These calculated values have been blurred a little, so none is exact

crystal & system & theory & remark & result \\
\hline
Hf0.5Zr0.5O2 in hafnia's polar orthorhombic form, with Hf and Zr in alternate (001) planes & N occupying one O site next to Ta substituting for Hf & approximate HSE06 & - & position of the +2/0 level above the VBM 2 eV \\
zircon-type HfSiO4 & Ti replacing a Hf atom paired with the O vacancy & approximate HSE06 & - & location of ε(0/-1) above the valence band edge 3.14 eV \\
4H-SiC & first-neighbour pair formed by the Cl-on-C substitution and the C_Si substitutional defect & approximate HSE06 & C_Si–Cl_C can rearrange into a lower defect & energy of the +2/+1 transition above the valence band top 1.83 eV \\
monoclinic HfO2 & Al_Hf-N_O complex & approximate HSE06 & Al_Hf–N_O(+4) has rearranged away from the named sites & +4/+3 level relative to the VBM 1.15 eV \\
β-Ga2O3 & Cl_O-Zr_Ga pair & approximate HSE06 & the host may rearrange around Cl_O–Zr_Ga(0); at or just beyond a band edge in HSE06 & transition level above valence band (+2/0) 4.71 eV \\
fluorite CaF2 & oxygen at a fluorine site & approximate HSE06 & the host may rearrange around O_F(+2); the host may rearrange around O_F(+1) & (+2/+1) level measured from the valence band maximum 0.15 eV \\
crystalline InGaZnO4, with Ga and Zn ordered in rows & Ga on the Zn sublattice next to an extra O atom between lattice sites & approximate HSE06 & - & +1/-1 ionization level above the VBM 1.89 eV \\
α-quartz SiO2 & carbon in place of one oxygen atom paired with a potassium atom at an interstitial site & approximate HSE06 & - & +1/0 charge-state transition energy above the VBM 3.45 eV \\